Estimates, from a fitted model

For each compound: ML-estimated bulk modulus B [GPa]; ML-estimated fusion temperature [kelvin]; ML-estimated enthalpy of formation [eV atom⁻¹]; ML-estimated shear modulus [GPa]; ML-estimated total thermal conductivity [W/(m K)]
CeBi₅Ir (P4/mmm): 65 1115 -0.40 24.9 4.25
HfCo3: 180 1681 -0.31 62 31.1
Ge₃Bi₂.₉₅In₀.₀₅O₁₀.₅: 64 1242 -1.61 35.5 1.68
GdAs2Pt2: 130 1687 -0.92 42.5 12.4
ZrNbAlC: 160 2382 -0.70 107 26.5
GdPd2.9Ag0.1B0.35: 140 1570 -0.78 46.1 18.2
In₂₁Pt₈: 100 1059 -0.45 41.6 31.2
Ga₂.₀₁SiO₄.₄₃F₁.₆H₀.₄: 130 1442 -2.66 74 4.66